At the ML-r2SCAN level, Ca8Zn2CoSn10As2 (space group C2/m) shows a VLT (10 nm film) of 24.7 %. According to ML-r2SCAN, V3Tc4 (space group I4/mmm) has an absorptive part ε_2 of the interband dielectric function averaged from 800 to 2500 nm of 44.4. At the ML-r2SCAN level, Pt₄Sn₅Hf₆Ca₁₅O₄₅ (space group P2₁, #4) shows a hole mass parallel to the c-axis of 5.5 m₀. According to ML-r²SCAN+rVV10, Ca2InAlTe5 (space group Cmc21) has a ZPE of 23.0 meV per atom. According to ML-r2SCAN, Tl3PO4 (space group P63) (at 300 K) has a lattice thermal conductivity (k_L) of 0.61 W m-1 K-1. According to ML-r²SCAN+rVV10, intermetallic Ba₂RhGa (space group R3m, #160) has an imaginary part of the dielectric constant at a wavelength of 633 nm of 11.6. According to ML-r²SCAN shifted to the HSE06 gap, SrAgBiF6 (space group P42nm) has a RI at 589 nm (along c) of 1.61. At the ML-r2SCAN level, Cd2OSe (space group Cmc21) shows a polaron binding energy for electrons of 10 meV.